formula, space group, system, functional, remark, result
Mg2PN3, Cmc21, substitutional Ni on the P site, "an ML model of the study of a defect (r2SCAN, against HSE06's band edges)", further charges may be stable, "formation energy of the defect with the Fermi level at mid-gap, under growth conditions that favour it 2.8 eV"
SnBe2Sb2O8, C2/c, -, ML-r²SCAN, -, ΔHf -1.9 eV/atom
(10-1)-oriented C13H22O5 surface, P-1, -, ML-r²SCAN, -, IP 5.4 eV
Rb2Ge3P3, C2/m, -, ML-HSE06, -, predicted band gap 2.0 eV